compound & symmetry & system & theory & remark & result \\
\hline
NbB(010) (Cmcm)/Ca$_{2}$SnO$_{4}$(010) (Pbam) contact, coincidence cell 4 & - & - & ML-r²SCAN+rVV10 with HSE06 band edges & this method failed a lab check & electron barrier 0.6 eV \\
Ge$_{3}$N$_{2}$Th$_{4}$ & I4/mmm, No. 139 & - & ML-r2SCAN & - & predicted band gap 0.0 eV \\
Sc6MoO12 & R-3 & (01-12) surface, from the bulk band edges & ML-r2SCAN & - & ionization potential 6.4 eV \\
Cl$_{12}$KNa$_{2}$P$_{2}$Tl$_{3}$ & C2, No. 5 & - & ML-HSE06 & - & predicted band gap 3.4 eV \\
Bi$_{2}$CsK$_{3}$Na$_{2}$ & P4/nmm, No. 129 & - & ML-r²SCAN and r²SCAN+rVV10 & - & static dielectric constant 14 \\
InAs(001)–RhGa interface & - & - & ML-r²SCAN with HSE06 band edges & this method failed a lab check & electron barrier -0.3 eV \\
CaSO$_{4}$(001) (Cmcm) on top of TiO$_{2}$(101) (P4$_{2}$/mnm) & - & - & ML-r²SCAN+rVV10 & this method failed a lab check & work of separation 0.7 J/m² \\
Ca$_{4}$Ni$_{2}$Sn & R-3m, No. 166 & - & ML-r2SCAN & - & plasma frequency 2.6 eV \\
AgCs$_{2}$F$_{6}$Gd & Fm-3m, No. 225 & - & ML-r2SCAN & - & hole mass 3.0 m_e \\
Ga–Sb–Se glass (37 at.% Ga, 11 at.% Sb and 52 at.% Se) & - & - & ML-r²SCAN+rVV10 & a learned potential made the glass & formation energy -0.5 eV/atom \\
Ga & I41/amd & dilute Si solute & ML-r2SCAN & - & heat of solution from its element 0.8 eV \\
Co$_{4}$Ge$_{4}$Y$_{3}$ & Immm, No. 71 & - & ML-r2SCAN & - & shear modulus 64 GPa \\